Q: What does ML-DFT-r2SCAN give for Cr₃CuSe₆ [Cc, monoclinic]?
A: The heat of formation is -0.7 eV per atom.

Q: What does ML-DFT-HSE06 give for Cd₆Hf₃K₂Cs₄Se₃S₁₂ [C2/c, monoclinic]?
A: The estimated E_g is 2.6 eV.